These calculated values have been blurred a little, so none is exact

formula; symmetry; system; functional; remark; result
SiGe; F-43m; Mn migration by the interstitial mechanism, ordered zinc-blende, charge 0, unpaired electrons: 3; approximate r²SCAN; -; migration barrier (in all three dimensions) 0.58 eV
ZnO; P63mc; He migration by the interstitial mechanism, wurtzite, charge 0; approximate r²SCAN; -; migration barrier (along [0 0 1]) 1.32 eV
diamond-cubic C; -; migration of the O_C–V_C pair, -1 charge state, unpaired electrons: 3; approximate r²SCAN; "The lowest form's or the saddle's largest moves, in the smaller cell and then in HSE06, add up to over 0.8 Å, so HSE06's value is less sure; If the spin changes on the way, to 1 unpaired electrons, the barrier in r2SCAN could be as low as 4.81 eV; If the spin changes on the way, to 1 unpaired electrons, the barrier in HSE06 could be as low as 5.16 eV"; migration barrier (in all three dimensions) 5.03 eV
bixbyite Sc2O3; -; migration of the N_O–V_O pair, -1 charge state; approximate r²SCAN; -; migration barrier (in all three dimensions) 2.79 eV
C54 TiSi2; -; migration of the W_Ti–V_Ti pair; approximate r²SCAN; In r2SCAN the search met a form with two or more host atoms on other elements' sites, 1.3 eV under the path's top; migration barrier (in all three dimensions) 5.13 eV
YOF; R-3m; Ti migration by the vacancy mechanism, rhombohedral, on Y's site, paired with a vacancy of Y, charge -2; approximate r²SCAN; "In r2SCAN the search met a form with two or more host atoms on other elements' sites, 2.3 eV under the path's top; The lowest form's or the saddle's largest moves, in the smaller cell and then in HSE06, add up to over 0.8 Å, so HSE06's value is less sure"; migration barrier (within the (0 0 1) plane) 3.56 eV
rutile GeO2; -; interstitial Au (Au_i) diffusion, +3 charge state; approximate HSE; -; migration barrier (along [0 0 1]) 0.93 eV
zinc-blende AlAs; -; interstitial Pd (Pd_i) diffusion, neutral; approximate r²SCAN; The lowest form's or the saddle's largest moves, in the smaller cell and then in HSE06, add up to over 0.8 Å, so HSE06's value is less sure; migration barrier (in all three dimensions) 0.3 eV
zinc-blende GaSb; -; migration of the Mg_Ga–V_Ga pair, -4 charge state; approximate r²SCAN; "The guest and the vacancy have formal charges of one sign, so they may repel, and be kept together only by the definition; In r2SCAN a form with the empty site further from the guest, or the host further rearranged, lies up to 0.1 eV below the lowest compact form; The r2SCAN search in 128 sites also met a path whose top is at only about 1.6 eV"; migration barrier (in all three dimensions) 1.2 eV
BN; F-43m; Ru migration by the interstitial mechanism, zinc-blende, charge +1, unpaired electrons: 1; approximate r²SCAN; -; migration barrier (in all three dimensions) 1.81 eV
zinc-blende GaP; -; migration of the In_Ga–V_Ga pair, -3 charge state; approximate HSE; The r2SCAN search in 216 sites also met a path whose top is at only about 2.1 eV; migration barrier (in all three dimensions) 2.09 eV
tetragonal SnO; -; interstitial Zr (Zr_i) diffusion, +2 charge state; approximate r²SCAN; "In r2SCAN a form with the displaced host atom further from the guest, or the host further rearranged, lies up to 0.6 eV below the lowest compact form; The lowest form's or the saddle's largest moves, in the smaller cell and then in HSE06, add up to over 0.8 Å, so HSE06's value is less sure"; migration barrier (within the (0 0 1) plane) 1.54 eV